# A fitted model's guesses for real and hypothetical materials (not simulated directly)

K2CdFe(CN)6 [Fm-3m] by ML-r²SCAN shifted to the HSE06 gap => absorption coefficient at 589 nm from direct transitions 0 per μm
MgNiO4Sn [Imma, orthorhombic] by ML-r²SCAN+U shifted to the HSE06 gap => absorption coefficient at 589 nm from direct transitions 0 per μm
AlInO6Te [P-31c, trigonal] by ML-r²SCAN shifted to the HSE06 gap => absorption coefficient at 589 nm from direct transitions 0 per μm
LiMo2O6Te [R3, rhombohedral] by ML-r²SCAN+U shifted to the HSE06 gap => absorption coefficient at 589 nm from direct transitions 6 per μm
BaLiS3Sc [Cmcm, orthorhombic] by ML-r²SCAN shifted to the HSE06 gap => absorption coefficient at 589 nm from direct transitions 0 per μm
NaTl2ScCl6 [R-3] by ML-r²SCAN+rVV10 shifted to the HSE06 gap => absorption coefficient at 589 nm from direct transitions 0 per μm
BrClHNa [R3m, rhombohedral] by ML-r²SCAN+rVV10 shifted to the HSE06 gap => absorption coefficient at 589 nm from direct transitions 0 per μm
B2CuO4 [P2_1/c, monoclinic] by ML-r²SCAN+U shifted to the HSE06 gap => absorption coefficient at 589 nm from direct transitions 0 per μm
SmCuB5O10 [P21/c] by ML-r²SCAN shifted to the HSE06 gap => absorption coefficient at 589 nm from direct transitions 0 per μm
CaCuO7Ta2 [Immm, orthorhombic] by ML-r²SCAN shifted to the HSE06 gap => absorption coefficient at 589 nm from direct transitions 0 per μm
La2S5SrZn [I4/mcm, tetragonal] by ML-r²SCAN shifted to the HSE06 gap => absorption coefficient at 589 nm from direct transitions 0 per μm
Ag2Al2Bi2Cl8Se3 [P-62c, hexagonal] by ML-r²SCAN+rVV10 shifted to the HSE06 gap => absorption coefficient at 589 nm from direct transitions 0 per μm
Cr2NaO8Rb3 [P-3m1, trigonal] by ML-r²SCAN shifted to the HSE06 gap => absorption coefficient at 589 nm from direct transitions 0 per μm
AsCdIn3Se4 [C222_1, orthorhombic] by ML-r²SCAN shifted to the HSE06 gap => absorption coefficient at 589 nm from direct transitions 5 per μm
Cd4K2O3S5U [P-1, triclinic] by ML-r²SCAN+rVV10 shifted to the HSE06 gap => absorption coefficient at 589 nm from direct transitions 0 per μm
double perovskite CdO6Sr2W [P2_1/c, monoclinic] by ML-r²SCAN shifted to the HSE06 gap => absorption coefficient at 589 nm from direct transitions 0 per μm